Surrogate-model predictions (not calculations)

Task: estimate the ML-r2SCAN meta-GGA result for strontium sulfite (R3m) (at 300 kelvin).
Answer: κL 2.1 W/(m K)